These calculated values have been blurred a little, so none is exact.

We report the approximate HSE06 hybrid DFT binding energy Eb (energy released on pairing) for Fermi energy at the conduction band edge for a Ga_{Al}-H_{i} pair in theta-alumina (No. 12) as -0.01 eV.
Estimated binding energy Eb (energy released on pairing) for (C_{O}–N_{O})^{+7} formed from C_{O}^{+6} + N_{O}^{+1} for a C_{O}-N_{O} pair in m-zirconia (remark: C_O–N_O(+7) may not be converged; C_O(+6) may not be converged; a level of C_O–N_O may be missing) (approximate r2SCAN meta-GGA): 0.4 eV.
Applied to a B_{Ga}-B_{Ga} pair in wurtzite gallium nitride (No. 186), approximate r2SCAN meta-GGA gives the binding energy Eb (energy released on pairing) for (B_{Ga}–B_{Ga})^{0} formed from B_{Ga}^{0} + B_{Ga}^{0} as -0.22 eV.
With exchange and correlation described by approximate HSE06 hybrid DFT, the binding energy Eb (energy released on pairing) for Fermi energy at mid-gap for a Na_{Ca}-Y_{Ca} pair in alpha-calcium fluoride is about 0.6 eV.
When a Sn_{Si}-H_{i} pair in α-quartz silica (No. 154) is treated with approximate r2SCAN meta-GGA, the binding energy Eb (energy released on pairing) for (Sn_{Si}–H_{i})^{0} formed from Sn_{Si}^{0} + H_{i}^{0} is about 1.5 eV.
Approximate HSE06 hybrid DFT puts the binding energy Eb (energy released on pairing) for (Al_{Si}–Cl_{C})^{-2} formed from Al_{Si}^{-1} + Cl_{C}^{-1} for an Al_{Si}-Cl_{C} pair in 4H-silicon carbide at 0.92 eV.
Density functional theory with approximate r2SCAN meta-GGA puts the binding energy Eb (energy released on pairing) for (La_{Zr}–Sr_{Hf})^{+1} formed from La_{Zr}^{0} + Sr_{Hf}^{+1} for a La_{Zr}-Sr_{Hf} pair in HZO (HfZrO4) (No. 7, chemically ordered alloy) (remark: the host may rearrange around La_Zr–Sr_Hf(+1); the host may rearrange around Sr_Hf(+1)) at about 0.41 eV.
Entry for an Al_{Zr}-Sr_{Hf} pair in HZO (HfZrO4) (No. 7, chemically ordered alloy) (remark: the host may rearrange around Al_Zr–Sr_Hf(-1)): approximate PBE0 binding energy Eb (energy released on pairing) for (Al_{Zr}–Sr_{Hf})^{-1} formed from Al_{Zr}^{-1} + Sr_{Hf}^{0} = 1.22 eV.
Turning to N on O's site next to interstitial F in monoclinic HfO2 (P21/c) (remark: N_O–F_i(+2) can rearrange into a lower defect; the host may rearrange around N_O–F_i(+2); N_O–F_i can rearrange into a lower defect; the host may rearrange around F_i(0); F_i can rearrange into a lower defect), the approximate HSE06 hybrid DFT binding energy Eb (energy released on pairing) for (N_{O}–F_{i})^{+2} formed from N_{O}^{+2} + F_{i}^{0} amounts to about 2.20 eV.
For reference, the approximate HSE06 hybrid DFT binding energy Eb (energy released on pairing) for (Sc_{Hf}–Ti_{Hf})^{+2} formed from Sc_{Hf}^{+1} + Ti_{Hf}^{+1} for a Sc_{Hf}-Ti_{Hf} pair in ferroelectric orthorhombic hafnium oxide (remark: the host may rearrange around Sc_Hf–Ti_Hf(+2); the host may rearrange around Sc_Hf(+1)) is about 0.6 eV.
The approximate PBE0 functional places the binding energy Eb (energy released on pairing) for (Ca_{Al}–Mg_{Al})^{-1} formed from Ca_{Al}^{0} + Mg_{Al}^{-1} for a Ca_{Al}-Mg_{Al} pair in wurtzite aluminum nitride at -0.05 eV.
[approximate PBE0] The binding energy Eb (energy released on pairing) for (C_{Si}–Va_{Si})^{+1} formed from C_{Si}^{+1} + Va_{Si}^{0} for a C_{Si}-Va_{Si} pair in β-silicon nitride (No. 176) (remark: C_Si–v_Si(+1) can rearrange into a lower defect; the host may rearrange around C_Si–v_Si(+1); C_Si–v_Si can rearrange into a lower defect; v_Si can rearrange into a lower defect) is 2.7 eV.
Property: binding energy Eb (energy released on pairing) for (C_{O}–Zn_{Al})^{+5} formed from C_{O}^{+6} + Zn_{Al}^{-1}; system: a C_{O}-Zn_{Al} pair in sapphire (alumina) (remark: C_O–Zn_Al(+5) may not be converged; the host may rearrange around C_O–Zn_Al(+5); C_O(+6) may not be converged); approximate PBE0 value: 3.44 eV.
If approximate HSE06 hybrid DFT is used for an In_{Ga}-Ga_{i} pair in wurtzite gallium nitride (No. 186) (remark: the host may rearrange around In_Ga–Ga_i(-1)), the resulting binding energy Eb (energy released on pairing) for Fermi energy at the conduction band edge is about -0.1 eV.
Question: For In on Hf's site next to Mg on Hf's site in monoclinic HfO2 (P21/c) (remark: the host may rearrange around In_Hf–Mg_Hf(0); the host may rearrange around Mg_Hf(+1)), what is the binding energy Eb (energy released on pairing) for (In_{Hf}–Mg_{Hf})^{0} formed from In_{Hf}^{-1} + Mg_{Hf}^{+1} in approximate PBE0? Answer: 1.10 eV.
Using approximate HSE06 hybrid DFT, we find that the binding energy Eb (energy released on pairing) for (Ti_{Hf}–Va_{Hf})^{-4} formed from Ti_{Hf}^{0} + Va_{Hf}^{-4} for Ti on Hf's site next to a vacancy of Hf in HfSiO4 (I41/amd) (remark: Ti_Hf–v_Hf(-4) may not be converged; v_Hf(-4) may not be converged) is 0.48 eV.
With exchange and correlation described by approximate HSE06 hybrid DFT, the binding energy Eb (energy released on pairing) for (Sb_{Sn}–Va_{Sn})^{+1} formed from Sb_{Sn}^{+1} + Va_{Sn}^{0} for a Sb_{Sn}-Va_{Sn} pair in tetragonal rutile tin dioxide (remark: Sb_Sn–v_Sn(+1) can rearrange into a lower defect; the host may rearrange around Sb_Sn–v_Sn(+1); Sb_Sn–v_Sn can rearrange into a lower defect; v_Sn(0) can rearrange into a lower defect; the host may rearrange around v_Sn(0); v_Sn can rearrange into a lower defect) is about 0.44 eV.
